# Learned estimates of DFT results for possibly hypothetical materials (not first-principles results)

When ZrO₂ covered by Tc₃Si, interfacial oxygen 2 nm⁻² is calculated with ML-r²SCAN (remark: a learned potential made the glass; this method failed a lab check), the Φm,eff is 4.42 eV.
When Al₂O₃ covered by largely disordered IrTi, interfacial oxygen 2 nm⁻² is calculated with ML-r²SCAN (remark: a learned potential made the glass; this method failed a lab check), the Φm,eff is 4.29 eV.
We ran ML-r²SCAN on HfO₂ covered by Ta₃Ru (remark: a learned potential made the glass; this method failed a lab check) and found that its Φm,eff is 3.78 eV.
We ran ML-r²SCAN on Al₂O₃ covered by Mn₃Ta, interfacial oxygen 4.5 nm⁻² (remark: a learned potential made the glass; this method failed a lab check) and found that its Φm,eff is 4.43 eV.
We ran ML-r²SCAN on Al₂O₃ covered by crystalline Cd₃HfC₄ (remark: a learned potential made the glass; this method failed a lab check) and found that its Φm,eff is 3.93 eV.
We ran ML-r²SCAN on largely disordered Ti3Tl on amorphous HfO2 (remark: a learned potential made the glass; this method failed a lab check) and found that its Φm,eff is 3.66 eV.
We ran ML-r²SCAN on PdSi on amorphous HfO2 (remark: a learned potential made the glass; this method failed a lab check) and found that its Φm,eff is 4.01 eV.
We ran ML-r²SCAN on SiO₂ covered by Ni₃Be (remark: a learned potential made the glass; this method failed a lab check) and found that its Φm,eff is 4.40 eV.
We ran ML-r²SCAN on Al₂O₃ covered by Sr₃Ti (remark: a learned potential made the glass; this method failed a lab check) and found that its Φm,eff is 3.29 eV.
When HfO₂ covered by crystalline CrZrN₂ is calculated with ML-r²SCAN (remark: a learned potential made the glass; this method failed a lab check), the Φm,eff is 3.65 eV.
When ZrO₂ covered by Mg₃Hf is calculated with ML-r²SCAN (remark: a learned potential made the glass; this method failed a lab check), the Φm,eff is 3.52 eV.
When HfSiO₄ covered by crystalline Re, interfacial oxygen 7 nm⁻² is calculated with ML-r²SCAN (remark: a learned potential made the glass; this method failed a lab check), the Φm,eff is 5.36 eV.
We ran ML-r²SCAN on ZrO₂ covered by OsTa (remark: a learned potential made the glass; this method failed a lab check) and found that its Φm,eff is 4.05 eV.
We ran ML-r²SCAN on Al₂O₃ covered by crystalline CoN (remark: a learned potential made the glass; this method failed a lab check) and found that its Φm,eff is 4.40 eV.
When HfO₂ covered by crystalline AgHfN₂, interfacial oxygen 2 nm⁻² is calculated with ML-r²SCAN (remark: a learned potential made the glass; this method failed a lab check), the Φm,eff is 4.27 eV.
We ran ML-r²SCAN on SiO₂ covered by Os₃Sr (remark: a learned potential made the glass; this method failed a lab check) and found that its Φm,eff is 2.99 eV.